Surrogate-model predictions

Q: What does estimated r²SCAN+rVV10 give for I-4 trinickel phosphide (100)/Cmcm zirconium digermanide (010)?
A: The work of separation per unit area is 3.31 J/m².

Task: estimate the estimated r²SCAN+rVV10 result for P6322 nickel nitride (11-21)/P4/mmm TaRu(101).
Answer: work of separation per unit area 4.75 J/m²

Task: estimate the estimated r²SCAN+rVV10 result for P-3m1 Zr5Te6(11-20) on Pa-3 MgTe2(110) (remark: this method failed a lab check: work of separation).
Answer: work of separation per unit area 1.4 J/m²

Q: What does estimated r²SCAN+rVV10 give for I4/mcm pentaniobium trisilicide (110)/Fm-3m rubidium selenide (111) (remark: this method failed a lab check: work of separation)?
A: The work of separation per unit area is 0.76 J/m².

Task: estimate the estimated r²SCAN+rVV10 result for P4/mmm iron palladium (001)/P63/mmc manganese arsenide (10-10).
Answer: work of separation per unit area 2.99 J/m²

Task: estimate the estimated r²SCAN+rVV10 result for Amm2 barium titanate (100)/Pm-3m strontium titanate (110).
Answer: work of separation per unit area 1.45 J/m²

Q: What does estimated r²SCAN+rVV10 give for Pm-3m ThTe(111) on P63/mmc NbSe2(0001)?
A: The work of separation per unit area is 2.25 J/m².

Q: What does estimated r²SCAN+rVV10 give for Fm-3m lead(100)/Cmcm Zr3AlN(021)?
A: The work of separation per unit area is 2.17 J/m².

Q: What does estimated r²SCAN+rVV10 give for Fm-3m Pb(110) on P4/mbm Hf3Si2(110)?
A: The work of separation per unit area is 2.45 J/m².

Q: What does estimated r²SCAN+rVV10 give for Sr(111) on Pd-ended PdCoO2(0001) (delafossite structure) (remark: this method has passed no lab check, and failed one on pairs that react)?
A: The interface separation energy is 2.93 J/m².

Q: What does estimated r²SCAN+rVV10 give for I-4 Zr3Te(100)/Pbca palladium disulfide (001) (remark: this method failed a lab check: work of separation)?
A: The work of separation per unit area is 3.05 J/m².

Task: estimate the estimated r²SCAN+rVV10 result for Pm-3m cobalt aluminide (110)/Pnma calcium titanate (010) (remark: this method failed a lab check: work of separation).
Answer: work of separation per unit area 1.55 J/m²